Predictions of a model fitted to DFT for known or invented materials (not simulated directly)

## monoclinic Sc2V4Si3C3 [C2/c, no. 15]
ML-r²SCAN results
shear modulus G: 125 GPa

## a-S0.39Ge0.32Sb0.17Se0.12
an ML model of a learned potential results
specific mass: 4.03 g/cm3

## film of a-HfO1.22P0.52 on GaN
ML-r²SCAN with hybrid band edges results
remark: a learned potential made the glass; this method failed a lab check
conduction-band edge of the insulator above that of the semiconductor: 1.02 eV

## hexagonal carbon [P63/mmc, no. 194], dilute P impurity
ML-r²SCAN+rVV10 results
dissolution energy from the elemental solute: 4.99 eV

## rhombohedral U3Cu2Ag3 [R-3m, no. 166]
ML-r²SCAN+rVV10 results
shear modulus G: 31.7 GPa

## cubic ordered HgSe0.875S0.125 [F-43m, no. 216], vacancy-mediated Hg self-diffusion, ion charge: 2, path: the easiest
ML-HSE06 on a learned potential's paths results
activation energy for migration: 0.75 eV

## orthorhombic TaBPt4AuC2 [Cmcm, no. 63]
ML-r²SCAN results
plasma frequency: 4.47 eV

## orthorhombic PbB2O5 [Cmcm, no. 63], (0 1 0) face
ML-r²SCAN results
surface energy per unit area: 0.39 J/m2

## a-In0.62Mg0.28Te0.1Ox
ML-r²SCAN with HSE06's shift results
remark: a learned potential made the glass; this method failed a lab check
estimated Tauc gap: 2.59 eV

## triclinic MgTaNbO6 [P-1, no. 2], (1 1 -1) face, from the bulk band edges
ML-HSE06 results
ionisation energy: 8.91 eV

## C11H18F3NO3 [P21/m]
ML-r²SCAN+rVV10 results
remark: without LO-TO splitting
highest phonon wavenumber at q = 0 (without LO–TO splitting): 3219 cm⁻¹

## amorphous Zn38Se36Te26
ML-r²SCAN+rVV10 results
remark: a learned potential made the glass
gravimetric density: 5.09 g/cm3